Machine-learning estimates, not calculations

Crystal & System & Method & Binding energy associated with Ti_Al(+1) + Mn_i(+2) → Ti_Al–Mn_i(+3) [eV] \\
\hline
alpha-Al2O3 & nearest-neighbour pair of Ti on the Al sublattice and an interstitial Mn atom & estimated HSE06 & -0.74 \\